Surrogate-model predictions

1. Im-3m Li(110) on R3m InGaZnO4(11-20): ML-predicted r²SCAN+rVV10 (remark: this method failed a lab check: work of separation) work of separation 2.62 J/m²